Values estimated by a neural network for real and hypothetical materials (not simulated directly)

ML-r2SCAN+rVV10 with HSE06 band edges predicts that P41212 SiO2(101) on Pnma P2O5(100) has an Ev(SiO2) - Ev(P2O5) of 0.01 eV.
ML-r2SCAN+rVV10 with HSE06 band edges predicts that LiOH(001) on top of Bi2O2Te(101) has an Ev(LiOH) - Ev(Bi2O2Te) of -3.09 eV.
ML-r2SCAN+rVV10 with HSE06 band edges predicts that c-BN(110) on top of ZnAl2O4(100) has an Ev(BN) - Ev(ZnAl2O4) of 1.84 eV.
ML-r2SCAN+rVV10 with HSE06 band edges predicts that ScAlN2(010) [wurtzite (10-10)] on top of Cu2ZnSnS4(100) has an Ev(ScAlN2) - Ev(Cu2ZnSnS4) of -1.16 eV.